Within ML-r2SCAN+rVV10 with HSE06 band edges, R-3m NaLuS2(10-14) on P41212 SiO2(100) is found to have a valence band offset of NaLuS2 with respect to SiO2 of 2.59 eV.

The (0001) surface of La8Th2B8Te3C10 (space group P3) was studied in ML-RPBE, where its H adsorption energy (RPBE) equals -0.41 eV.